# Learned estimates of DFT results for real and hypothetical materials (not first-principles results)

Crystal  Method  Remark  ΔE$_{form}$ [eV/atom]
amorphous HfO$_{2}$–SiO$_{2}$–La$_{2}$O$_{3}$ (43.9 mol% HfO$_{2}$, 40.5 mol% SiO$_{2}$, 15.6 mol% La$_{2}$O$_{3}$)  ML-r²SCAN+rVV10  a learned potential made the glass  -3.50